ML-DFT-r2SCAN predicts that the (110) In7AlP8 surface (space group F-43m, No. 216) has an adsorption energy E_ads of Cl at the r2SCAN level of -0.8 eV.
ML-DFT-r2SCAN predicts that the (0001) NaLi6BiO6 surface (space group R-3m, No. 166) has an adsorption energy E_ads of F at the r2SCAN level of 0.8 eV.
ML-RPBE gives the (110) Ru2Ir surface (space group Cmcm, No. 63) a RPBE adsorption energy of CO of -1.8 eV.
an ML model of the study of adsorption in HSE06 (starting from r2SCAN's structures) predicts that the (100) Tl2PdBr4 surface (space group P2_1/c, No. 14) has an OH adsorption energy (HSE06) of 1.8 eV.
an ML model of the study of adsorption in HSE06 (starting from r2SCAN's structures) gives the (10-10) RuRh2Ga3 surface (space group P-3m1, No. 164) a S adsorption energy (HSE06) of -1.2 eV.
ML-DFT-r2SCAN predicts that the (101) surface of GeO2 (space group I41/amd) has an adsorption energy E_ads of H at the r2SCAN level of 0.3 eV.
ML-RPBE predicts that the (0001) surface of PdHf2Te4 (space group P-3m1) has a DFT (RPBE) adsorption energy for H* of 0.8 eV.
ML-DFT-r2SCAN predicts that the (001) surface of CuPdTe3 (space group P4/nmm) has an energy of adsorption of NH3 (r²SCAN meta-GGA) of -0.4 eV.
ML-RPBE gives the (100) BaMn3Ge2 surface (space group P4/m, No. 83) a DFT (RPBE) adsorption energy for C* of 2.6 eV.
ML-RPBE predicts that the (102) surface of MgSiAs2 (space group I-42d) has a DFT (RPBE) adsorption energy for H* of -0.1 eV.
an ML model of the study of adsorption in HSE06+D4 (starting from r2SCAN's structures) predicts that the (100) ruthenium monocarbide surface (space group Fm-3m, No. 225) has a H* adsorption energy ΔE_ads (hybrid DFT, HSE06+D4) of -0.5 eV.
an ML model of the study of adsorption in HSE06 (starting from r2SCAN+rVV10's structures) gives the (11-22) Sr4IrZn surface (space group P312, No. 149) a CO adsorption energy (HSE06) of -1.8 eV.